Estimated by a model fitted to DFT

W(110) on LaInO3(010) (orthorhombic perovskite structure) by estimated r2SCAN+rVV10 (remark: this method failed a lab check: a work of adhesion's change between two substrates) -> work of separation 2.87 J/m²
orthorhombic Ni₂Ge(100) deposited on tetragonal Ti₃Ge(110) by estimated r2SCAN+rVV10 -> work of separation 3.23 J/m²
R-3m Sb(0001) on R-3m MoB2(01-12) by estimated r2SCAN+rVV10 -> work of separation 1.41 J/m²
PuBr3-type DyCl₃(010) deposited on chalcopyrite AgAlTe₂(101) by estimated r2SCAN+rVV10 -> work of separation 0.18 J/m²
hexagonal Ru(0001) deposited on hexagonal FeSn(101̄0) by estimated r2SCAN+rVV10 -> work of separation 3.22 J/m²
P63/mmc Ti2AlN(0001) on Fm-3m Cs2PbCl6(110) by estimated r2SCAN+rVV10 (remark: this method failed a lab check: work of separation) -> work of separation 2.74 J/m²
P63/mmc WSe2(0001) on P-3m1 ZrS2(0001) by estimated r2SCAN+rVV10 -> work of separation 0.32 J/m²
hexagonal Cr₂AlC(0001) deposited on L-Mg₂NF(101) by estimated r2SCAN+rVV10 (remark: this method failed a lab check: work of separation) -> work of separation 1.25 J/m²